Approximate values from a learned model for known or invented materials (not first-principles results):

ML-r2SCAN gives La8RuAg2C in P-1 an elastic shear modulus of 13.0 GPa.

ML-r2SCAN gives hexagonal barium zinc germanide (BaZnGe) in P63/mmc, no. 194 an elastic shear modulus of 33.8 GPa.

ML-r2SCAN predicts that the amorphous HfO2–crystalline WYC2 interface (remark: a learned potential made the glass; this method failed a lab check) has an EWF of 3.83 eV.

ML-r2SCAN+rVV10 predicts that trigonal Ba2Sr4Sb7P2 in P-3m1, no. 164 has a bulk modulus B0 of 38.2 GPa.

ML-r2SCAN+rVV10 with HSE06 band edges gives a film of Pd(111) [Fm-3m] on Al4CO4(010) [Cmc21] (remark: this method failed a lab check) an n-SBH of 2.46 eV.

ML-HSE06 gives the (103) surface plane of tetragonal Sr2Ca2OSe2F2 in I4/mmm, no. 139 (from the bulk band edges) an ionization potential of 4.16 eV.

ML-r2SCAN predicts that Ba6Cd2Hg3Te2Se9 in Pnma (temperature: 300) has a direction-averaged phonon thermal conductivity of the isotopically pure crystal at room temperature from the Boltzmann transport equation with r2SCAN of 0.48 W/m·K.

ML-HSE06 gives cubic cadmium titanium oxide (Cd6TiO8) in Fm-3m, no. 225 an estimated energy band gap of 2.06 eV.

ML-r2SCAN predicts that Ca5Sb3 on InGaP2(110) has an interfacial energy γ of -0.23 J m-2.

ML-r2SCAN gives crystalline TaWN2 on amorphous ZrO2 (remark: a learned potential made the glass) an unrelaxed work of separation of 1.37 J m-2.

ML-r2SCAN+rVV10 predicts that amorphous Ge52Se32Si16 (remark: a learned potential made the glass) has a Young's modulus E of 51.4 GPa.

ML-r2SCAN, quasi-harmonic to first order gives monoclinic titanium scandium antimonide (TiSc7Sb12) in Pm, no. 6 an αV/3 at room temperature (r2SCAN) of 12.9 ppm/K.